Estimates, from a fitted model

# ML-estimated band gap [eV]; ML-estimated static dielectric constant; ML-estimated high-frequency dielectric constant; ML-estimated Debye temperature Θ_D [kelvins]
LiNdSnO4 = 4.61 16 3.8 449
Al0.59Cr1.41O3 = 3.39 11 4.6 741
EuCu1.6Ag0.4SiS4 = 2.43 10 6.0 285
Be0.11Zn0.89O = 3.58 8 3.6 456
Ca0.3Ba0.7ReH9 = 3.57 9 3.7 292
Eu2As2S5 = 1.68 13 6.6 231
Cs1.84K0.16PtI6 = 1.29 7.6 5.2 106
Ba4Sb3S7.92Se0.08F = 1.99 20 6.0 216
RbBiP2O6 = 3.70 12 3.1 285
Ca0.25Sr0.75As2O6 = 5.00 9 3.1 470
Cd0.04Na0.96SbAs2Se6 = 1.40 27 10 168
La3LuO6 = 5.21 19 3.9 359
Lu0.96Pr0.04PO4 = 8.57 8 3.1 486
GdK0.95Tl0.05S2 = 3.62 12 4.9 270
AgRhS1.96Se0.04 = 1.06 16 12 229
Cs3Sb0.22Bi1.78Cl9 = 3.03 11 3.5 142